Estimated by a model fitted to DFT

β-Si3N4, Ga(i) [+3] by surrogate r2SCAN => migration energy 0.09 eV
HfO2 (Pca21), Si replacing a Hf atom paired with a Li_i interstitial by ML-HSE06 (remark: shallow levels aren't counted) => transition level below conduction band (+1/-1) 1.25 eV
3C-SiC (F-43m), substitutional S on the C site and O on the C sublattice side by side by ML-HSE06 => binding energy (positive if they attract) (between neutral defects) 1 eV
InGaZnO4 (P2/m), complex of a Ge atom occupying an In site and Sr on the In site, an ordered alloy by estimated HSE06 (remark: shallow levels aren't counted) => +1/0 transition level relative to the CBM (downward) 2.68 eV
zinc-blende GaSb, Ge on Ga's site next to Te on Sb's site by ML-predicted HSE06 => binding energy of the neutral pair 0.09 eV
CaF2 (Fm-3m), complex of a K atom occupying a Ca site and a missing Ca atom by estimated HSE06 (remark: shallow levels aren't counted) => 0/-1 thermodynamic level (from VBM) 1.61 eV
hafnon (HfSiO4), Cl on O's site next to Ta on Hf's site by ML-predicted HSE06 (remark: shallow levels aren't counted) => -3/-4 charge-state transition energy above the VBM 7.03 eV
monoclinic ZrO2, Ga-on-Zr substitution and an interstitial O atom on neighbouring sites by ML-HSE06 => association energy for Ga_Zr(-1) + O_i(+2) → Ga_Zr–O_i(+1) 1.36 eV
bixbyite Y2O3, substitutional Sr on the Y sublattice diffusing with a Y vacancy in charge state -4 by ML-r2SCAN => long-range migration barrier 2.64 eV
wurtzite ZnO, Be at a Zn site next to interstitial Cu by ML-predicted HSE06 (remark: shallow levels aren't counted) => transition level for +2/+1 relative to the VBM 1.05 eV
wurtzite GaN, C_Ga-C_i complex by ML-HSE06 => energy gain upon C_Ga(+1) + C_i(+1) → C_Ga–C_i(+2) 2.27 eV
bixbyite In2O3, N_O-Ti_In pair by ML-HSE06 => binding energy (positive if they attract) (N_O(+4) + Ti_In(+1) → N_O–Ti_In(+5)) -1.03 eV
monoclinic Ga2O3, I on the O site paired with substitutional Zr on the Ga sublattice by estimated HSE06 => neutral complex dissociation energy -0.68 eV
bulk 2H-MoS2, Sb on interstitial sites in the +1 charge state by ML-estimated HSE06 => kinetic barrier to long-range diffusion 0.95 eV
Sc2O3, diffusing As interstitials in the +1 charge state, bixbyite by estimated r2SCAN => diffusion barrier 1.32 eV
bulk hexagonal BN, extra Cl atom between lattice sites and the F_i defect side by side by ML-estimated HSE06 (remark: shallow levels aren't counted) => thermodynamic 0/-2 level above the valence band 4.63 eV
hexagonal La2O3 (P-3m1), substitutional carbon on the lanthanum sublattice paired with sodium replacing a lanthanum atom by ML-estimated HSE06 => binding energy (positive if they attract) (C_La(+2) + Na_La(0) → C_La–Na_La(+2)) 0.85 eV
diamond cubic Si (Fd-3m), complex of S at a Si site and a Mn interstitial by surrogate HSE06 => binding energy (positive if they attract) (S_Si(0) + Mn_i(0) → S_Si–Mn_i(0)) 1.5 eV
zinc-blende ZnSe, O at a site normally held by Se paired with an extra Cu atom between lattice sites at nearest-neighbour distance by ML-predicted HSE06 => charge-conserving binding energy for O_Se(0) + Cu_i(-1) → O_Se–Cu_i(-1) 0.41 eV
zinc-blende ZnTe, Si_i carrying total charge -2 by estimated r2SCAN => migration energy 0.88 eV
θ-Al2O3, S_O-Al_i complex by ML-estimated HSE06 (remark: shallow levels aren't counted) => ε(+5/+3) measured down from the conduction band edge 6.55 eV
Hf0.5Zr0.5O2 in hafnia's polar orthorhombic form, with Hf and Zr in alternate (001) planes, one O atom in place of a host Hf atom and a single F atom replacing O on neighbouring sites by ML-estimated HSE06 => binding energy of the pair in charge state 0 0.92 eV
cubic AlAs, one Sr atom in place of a host Al atom immediately neighbouring Ti on the Al sublattice by ML-predicted HSE06 (remark: shallow levels aren't counted) => 0/-1 thermodynamic level (from VBM) 1.44 eV
alpha-quartz GeO2, La atom occupying a Ge site paired with an extra, interstitial N atom by estimated HSE06 (remark: shallow levels aren't counted) => -1/-2 level relative to the VBM 4.41 eV
GaP (F-43m), migration of interstitial Ta, zinc-blende, charge +2 by estimated HSE06 => activation energy for migration 1.84 eV
alpha-quartz SiO2 (P3221), Na_Si-Nb_Si complex by estimated HSE06 => energy released by the reaction Na_Si(-3) + Nb_Si(0) → Na_Si–Nb_Si(-3) 0.59 eV
wurtzite AlN, nearest-neighbour configuration of an extra Fe atom between lattice sites and the Ti_Al substitutional defect by surrogate HSE06 (remark: shallow levels aren't counted) => +1/0 level, VBM-referenced 3.47 eV
ceria (CeO2), substitutional Be on the Ce site and the Mn_i defect side by side by ML-HSE06 (remark: shallow levels aren't counted) => location of ε(+4/+3) above the valence band edge 0.87 eV
diamond, B on C's site next to a vacancy of C by ML-estimated HSE06 => binding energy (positive if they attract) (B_C(-1) + v_C(+1) → B_C–v_C(0)) 3.13 eV
germanium, one B atom in place of a host Ge atom paired with a single O atom replacing Ge at nearest-neighbour distance by ML-predicted HSE06 => binding energy evaluated at mid-gap 0.37 eV
wurtzite BeO (P63mc), Ca substituting for Be paired with substitutional Li on the Be sublattice by ML-predicted HSE06 (remark: shallow levels aren't counted) => charge transition level (-1/-3) below the conduction band minimum 0.05 eV
NiSi (Pnma), Co substituting Si and migrating via a Si vacancy, orthorhombic by estimated r2SCAN => long-range migration barrier 1.79 eV